Calculated results with some random noise added

monoclinic HfO2 (P21/c), N on O's site next to Nb on Hf's site; approximate HSE06 hybrid DFT (remark: the host may rearrange around N_O–Nb_Hf(+4); the host may rearrange around N_O(+3)); pairing energy ((N_{O}-Nb_{Hf})⁴⁺ formed from N_{O}³⁺ + Nb_{Hf}⁺, energy released on pairing): -0.21 eV
diamond cubic Si (Fd-3m), Bi on Si's site next to interstitial Si; approximate HSE06 hybrid DFT; pairing energy ((Bi_{Si}-Si_{i})⁰ formed from Bi_{Si}⁺ + Si_{i}⁻, energy released on pairing): 0.42 eV
hexagonal SiC (P63mc), interstitial gallium diffusion, 4H, charge state +1; approximate HSE06 hybrid DFT; migration barrier within the (0 0 1) plane: 2.05 eV
monoclinic ordered Hf0.5Zr0.5O2 (Pc), silicon-silicon pair (Si_{Hf}–Si_{Hf}), an ordered alloy; approximate HSE06 hybrid DFT (remark: some electrons of Si_Hf–Si_Hf(-2) may be the host's own); pairing energy ((Si_{Hf}-Si_{Hf})²⁻ formed from Si_{Hf}⁻ + Si_{Hf}⁻, energy released on pairing): 0.58 eV
monoclinic ZrO2 (P21/c), Ti on Zr's site next to interstitial O; approximate HSE06 hybrid DFT (remark: the host may rearrange around Ti_Zr–O_i(-3)); pairing energy (Fermi level at the conduction band minimum, energy released on pairing): -0.33 eV
theta-Al2O3 (C2/m), vacancy-gallium pair (Vac_{O}–Ga_{Al}); approximate HSE06 hybrid DFT; charge-state transition level (0/−) referenced to the VBM: 6.2 eV